Estimates for ideal, clean interfaces

[ML-predicted r2SCAN+rVV10] Fd-3m ZnGa2O4(110) on P-4m2 AlInAs2(100) [zincblende (110)]: separation work = 1.71 J/m²
[ML-predicted r2SCAN+rVV10] Pm-3m Ca3SnO(100) on Fm-3m GeTe(100): separation work = 0.94 J/m²